Surrogate-model predictions

Formula, Method, Remark, Work of separation [J/m²]
Fd-3m Ge(110) on F-43m CdS(100), ML-predicted r2SCAN+rVV10, -, 1.4
Sb(0001) (R-3m)/Sr4P2O(101) (I4/mmm), ML-predicted r2SCAN+rVV10, this method failed a lab check: work of separation, 0.5
WP2(010) (Cmc2_1)/ScVO4(110) (I4_1/amd), ML-predicted r2SCAN+rVV10, this method failed a lab check: work of separation, 0.6
Ibam Ti6Ge5(011) on P-4m2 InGaP2(112) [zincblende (110)], ML-predicted r2SCAN+rVV10, this method failed a lab check: work of separation, 2.2
DyH2(111) (Fm-3m)/Ac2O3(01-11) (P-3m1), ML-predicted r2SCAN+rVV10, this method failed a lab check: work of separation, 0.9
Pnma NdRhO3(100) on Pbca HfO2(010), ML-predicted r2SCAN+rVV10, -, 2.3
Ta2Se3(10-1) (P2_1/m)/InTaO4(010) (P2/c), ML-predicted r2SCAN+rVV10, this method failed a lab check: work of separation, 0.4
MgAg(110) (Pm-3m)/Fe3C(110) (Pnma), ML-predicted r2SCAN+rVV10, -, 2.3
Sc2C(10-10) (P-3m1)/Ca3SiO(110) (Pnma), ML-predicted r2SCAN+rVV10, this method failed a lab check: work of separation, 1.2
CoSi2(111) (Fm-3m)/LaSn3(111) (Pm-3m), ML-predicted r2SCAN+rVV10, -, 2.2
Pm-3m Pd3Sn(111) on R-3c AlF3(0001), ML-predicted r2SCAN+rVV10, this method failed a lab check: work of separation, 0.4
MgPd(110) (Pm-3m)/TmAu(110) (Pm-3m), ML-predicted r2SCAN+rVV10, -, 2.3
P63/mmc Ti2GaN(0001) on I4/mmm Tb2O2Te(103), ML-predicted r2SCAN+rVV10, this method failed a lab check: work of separation, 2.3
WN(10-10) (P-6m2)/TaNi2(110) (I4/mmm), ML-predicted r2SCAN+rVV10, -, 2.9
ZrSe3(001) (P2_1/m)/SrZnF4(001) (I4_1/a), ML-predicted r2SCAN+rVV10, -, 0.3
CdSe(10-10) (P6_3mc)/Y2GeO5(10-1) (C2/c), ML-predicted r2SCAN+rVV10, -, 0.7